Estimates for ideal, clean interfaces

Compound	Theory	Remark	Result
film of titanium trialuminide (001) on Pd$_3$Sn(100)	surrogate r2SCAN+rVV10	-	work per unit area to separate the interface into two free surfaces 5.3 J/m2
film of germanium selenide (100) on magnesium silicide (111)	surrogate r2SCAN+rVV10	-	work per unit area to separate the interface into two free surfaces 0.66 J/m2
R-3m PtTe(0001) on Pm-3m Fe4N(111)	surrogate r2SCAN+rVV10	-	work per unit area to separate the interface into two free surfaces 2.02 J/m2
antimony(0001) on a niobium carbide (001) substrate	surrogate r2SCAN+rVV10	this method has passed no lab check, and failed one on pairs that react	reversible work per unit area to separate the interface into two free surfaces 0.71 J/m2